formula, symmetry, case, theory, remark, result
TiFeN2, "Imm2, orthorhombic", -, ML-r2SCAN, -, bulk modulus 211 GPa
Mg3In2Se6, "R3, rhombohedral", missing Mg atom, ML-r2SCAN with HSE06 band edges, further charges may be stable, acceptor level (0/-) above Ev 1.12 eV